Estimated by a model fitted to DFT

{"compound": "trigonal Sb2Te(0001) on top of rhombohedral CrBr3(0001)", "method": "ML-r²SCAN+rVV10", "remark": "this method failed a lab check: work of separation", "work of separation [J m-2]": 0.24}